According to ML-r2SCAN, Fr2Be3S4 in No. 72 has an effective hole mass of 1.65 m_e. At the ML-r2SCAN+rVV10 with HSE06 band edges level, a cubic Ag (111)/hexagonal BeO (10-10) Schottky contact (remark: this method failed a lab check) shows an n-SBH of 5.05 eV. At the ML-r2SCAN level, amorphous As15Sb29S24Te32 (remark: a learned potential made the glass) shows a static k value of 31.0. According to ML-r2SCAN and r2SCAN+rVV10, Co2CrRh3S8 in No. 166 has an optical dielectric constant of 14.3. According to ML-r2SCAN, the Tl2Ag(SeO4)2·6H2O(11-1) surface in No. 14 (from the bulk band edges) has an ionization potential of 6.12 eV. According to ML-r2SCAN with HSE06 band edges, N on O's site in Ca3WO6 in R-3 (remark: further charges may be stable) has a (0/-) thermodynamic transition level above the valence band edge of 1.94 eV. At the ML-HSE06 level, amorphous As51Sr49 oxynitride with 28% N (remark: a learned potential made the glass) shows an estimated bandgap with tail states of 3.52 eV. At the ML-HSE06 level, Mn(PoO3)2 in P21/c shows an estimated band gap E_g of 2.88 eV. At the ML-r2SCAN+rVV10 level, BaCu2Sn2Te4 in No. 12 shows a low-frequency dielectric constant of 75. At the ML-r2SCAN with HSE06 band edges level, niobium incorporated on the thorium sublattice (NbTh) in ThOSe in No. 129 (remark: further charges may be stable) shows a (0/-) thermodynamic transition level above the valence band edge of 1.21 eV. At the ML-r2SCAN+rVV10 level, Co2TaTe3 in No. 31 shows a compression modulus of 35.1 GPa. At the ML-RPBE level, the TaPd2(0001) surface in No. 191 shows a hydrogen adsorption energy calculated with the RPBE functional of -0.35 eV.